Rough figures, taken from calculations and perturbed at random

1. InGaZnO4 in P2/m, vacancy on the Zn sublattice as a nearest neighbour of Hf substituting for In, an ordered alloy: approximate HSE06 equilibrium binding energy at mid-gap 0.98 eV
2. zircon-type ZrSiO4, one P atom in place of a host Si atom as a nearest neighbour of the V_Si defect: approximate HSE06 (remark: the host may rearrange around P_Si–v_Si(+2); P_Si–v_Si(+1) can rearrange into a lower defect; the host may rearrange around P_Si–v_Si(+1); P_Si–v_Si can rearrange into a lower defect; a lower state of P_Si–v_Si(+2) may be missing) thermodynamic charge transition level (+2/+1) from the valence band 1.24 eV
3. monoclinic HfO2, S_O-V_Hf complex: approximate HSE06 (remark: S_O–v_Hf can rearrange into a lower defect; v_Hf(-4) may not be converged) binding energy of the -4 complex 1.96 eV
4. hexagonal GaN, iron atom occupying a gallium site: approximate HSE06 E_C − ε(0/-1) 0.62 eV
5. zinc-blende GaAs, Te occupying one As site and the Ga_As substitutional defect side by side: approximate HSE06 binding energy for Ga_As(-1) + Te_As(+1) → Ga_As–Te_As(0) 0.37 eV
6. monoclinic Ga2O3, single Be atom replacing Ga with a single Mg atom replacing Ga as its nearest neighbour: approximate HSE06 location of ε(0/-1) above the valence band edge 1.09 eV
7. baddeleyite (ZrO2), Ca_Zr-Si_Zr pair: approximate HSE06 (remark: the host may rearrange around Ca_Zr–Si_Zr(0); the host may rearrange around Ca_Zr(0)) binding energy (positive if they attract) (between neutral defects) 0.71 eV
8. tetragonal SnO, complex of gallium substituting for tin and sodium at a tin site: approximate HSE06 binding energy (positive if they attract) (between neutral defects) 0.47 eV
9. A-La2O3, N_O substitution next to a Sr_La substitution: approximate HSE06 (remark: N_O–Sr_La(+6) may not be converged; the host may rearrange around N_O(+7); N_O(+7) may not be converged) binding energy (positive if they attract) (N_O(+7) + Sr_La(-1) → N_O–Sr_La(+6)) 0.64 eV
10. α-quartz SiO2, Sn_Si-O_i pair: approximate HSE06 (remark: the host may rearrange around Sn_Si–O_i(-1)) -1/-2 ionization level above the VBM 4.78 eV
11. diamond cubic Si in Fd-3m, P on the Si sublattice as a nearest neighbour of Ga substituting for Si: approximate HSE06 binding energy (Fermi level at the conduction band's bottom) 0.68 eV
12. sapphire (Al2O3), complex of Ga at an Al site and Ti substituting for Al: approximate HSE06 association energy for Ga_Al(0) + Ti_Al(0) → Ga_Al–Ti_Al(0) 0.46 eV
13. wurtzite AlN, Zr on Al's site next to a vacancy of N: approximate HSE06 ε(+3/+2) − E_V 0.26 eV
14. SiC, Mn interstitial carrying total charge +1, 4H: approximate r2SCAN (remark: The lowest form's or the saddle's largest moves, in the smaller cell and then in HSE06, add up to over 0.8 Å, so HSE06's value is less sure; At the highest saddle the closed shell isn't the lowest electronic state; If the spin changes on the way, to 2 unpaired electrons, the barrier in r2SCAN in the smaller cell could be as low as 3.01 eV; If the spin changes on the way, to 4 unpaired electrons, the barrier in r2SCAN could be as low as 2.41 eV; If the spin changes on the way, to 4 unpaired electrons, the barrier in HSE06 could be as low as 2.28 eV) migration barrier (within the (0 0 1) plane) 3.08 eV
15. h-BN, nearest-neighbour pair of the B-on-N substitution and N at a site normally held by B: approximate HSE06 (remark: B_N(+1) may not be converged; N_B(+2) may not be converged) binding energy (positive if they attract) (Fermi level at the valence band's top) 4.32 eV
16. rhombohedral LiTaO3, diffusing Au interstitials with charge +1: approximate r2SCAN (remark: The r2SCAN search in 80 sites also met a path whose top is at only about 1.3 eV) migration barrier (within the (0 0 1) plane) 1.57 eV